# Neural-network predictions (not calculations)

According to ML-r²SCAN+rVV10, Mg5Se3S2 (I4/mmm) has a bulk modulus of 72 GPa.
According to ML-r²SCAN+rVV10, ordered Ba0.5Sr1.5InS3Cl (#113) has a bulk modulus of 43.7 GPa.